ordered Mg0.8Zn0.2Te (space group P3m1, no. 156) / ML-r2SCAN and r2SCAN+rVV10 / low-frequency dielectric constant 7.8
YNb2Ru2 (space group I4/mmm, no. 139) / ML-r²SCAN / B0 158 GPa
Ca4Ga2Co2RuC6(131) (space group Cmmm, no. 65) / ML-r²SCAN / E_surf 1.14 J m⁻²
junction between Sr0.5Pb0.5GeO3 and KTa0.5Nb0.5O3, strained to BaSn0.75Ge0.25O3 (001) / an ML model of a dielectric-dependent hybrid+SOC (remark: this method failed a lab check) / hole barrier from Sr0.5Pb0.5GeO3 into KTa0.5Nb0.5O3 0.63 eV
B7Fe89P4 glass / ML-r²SCAN (remark: a learned potential made the glass) / gravimetric density 7.43 g/cc
NaNbO3/La0.5Bi0.5GaO3 on LaGaO3(001) / an ML model of a dielectric-dependent hybrid+SOC (remark: this method failed a lab check) / electron barrier from NaNbO3 into La0.5Bi0.5GaO3 1.33 eV
NaNdPdO3 (space group C2/m, no. 12) / ML-HSE / ε_inf 4.64
SmIr3B2 (space group P6/mmm), (10-11) surface / an ML model of the study of adsorption in HSE06+D4 (starting from r2SCAN's structures) / S* adsorption energy ΔE_ads (hybrid DFT, HSE06+D4) -2.58 eV
Sr(OH)Cl (space group Pnma, no. 62) / ML-r²SCAN / B0 35.3 GPa
S3Sb16Si20Te61 glass / ML-HSE (remark: a learned potential made the glass) / predicted gap without tail states 1.64 eV
Ge60Se22Te18 glass / ML-r2SCAN+rVV10 (remark: a learned potential made the glass) / gravimetric density 5.15 g/cc
V5RhGa2 (space group P-4m2, no. 115) / ML-r²SCAN / predicted band gap Eg 0.00 eV